Estimates, from a fitted model

For each compound: ML-estimated tensile modulus [GPa]; ML-estimated Debye temperature [K]
LiRu 127 356
SrGa<sub>4</sub>Se<sub>7</sub> 55 226
Er<sub>4.35</sub>CoMg<sub>0.65</sub> 68 199
Sc<sub>0.15</sub>Yb<sub>1.85</sub>Ge<sub>2</sub>O<sub>7</sub> (C2/m) 174 443
AlRh<sub>4</sub> 273 399
Ta<sub>0.82</sub>V<sub>0.18</sub>C 508 607
Ir<sub>1.98</sub>Ru<sub>0.02</sub>Ge 232 267
LiHfInC 150 338